## GdKO₂ (space group R3̄m)
ML-DFT (r2SCAN) results
hole mass: 3.03 m_e